Estimates from a network trained on simulations for possibly hypothetical materials (not calculations):

Task: estimate the ML-r²SCAN result for the (110) facet of Mn2Co intermetallic (C2/c).
Answer: workfunction 3.9 eV